formula	symmetry	case	method	remark	result
film of a-TaO1.82N0.45 on gallium nitride	-	-	ML-r2SCAN with hybrid band edges	a learned potential made the glass; this method failed a lab check	electron barrier 0.81 eV
VZn3 on F-terminated diamond(110)	-	-	ML-r2SCAN	-	interface energy -3.58 J/m²
MnMg2O4	Cmce	-	ML-r2SCAN+U	-	estimated band gap 2.24 eV
Al2Cu4CrTi	P4/mmm	(113) slab	ML-r2SCAN	-	work function 4.31 eV
bismuth(0001) (R-3m)/thorium diselenide (001) (Pnma) Schottky contact	-	-	ML-r2SCAN+rVV10 with HSE06 band edges	this method failed a lab check	electron barrier 0.45 eV
Au2Ga contact to aluminum nitride (0001)	-	-	ML-r2SCAN	-	interface energy 1.32 J/m²
Na2GeS3	C2/m	-	ML-r2SCAN+rVV10	-	shear modulus 13.2 GPa
glassy 38.9Al2O3·52.8SiO2·8.3TiO2	-	-	ML-r2SCAN	a learned potential made the glass	formation energy -3.03 eV/atom
In0.25Ga0.75As0.375P0.625/In0.125Al0.5625Ga0.3125P on GaP(110)	-	-	ML-HSE06 + spin-orbit coupling	this method failed a lab check	hole barrier from the first layer into the second 0.72 eV
Sc2CaTe4	Pnma	-	ML-r2SCAN+rVV10	without LO-TO splitting	top optical phonon 266 cm-1
PtCa2P2	C2/m	-	ML-r2SCAN	-	energy of formation -1.21 eV/atom
glassy Sb7Te93	-	-	ML-r2SCAN+rVV10	a learned potential made the glass	Young's modulus 19.6 GPa
niobium(110) (Im-3m)/thorium disulfide (011) (Pnma)	-	-	ML-r2SCAN+rVV10	this method failed a lab check	work of separation 2.11 J/m²
In3MgY2	P6_3/mmc	-	ML-r2SCAN	-	plasma frequency 3.26 eV
orthorhombic iron disilicide	-	-	ML-r2SCAN	-	electronic permittivity by r2SCAN 21.0
Rh5Pt2Pd9Mg4	P4/mnc	-	ML-r2SCAN	-	shear modulus 67 GPa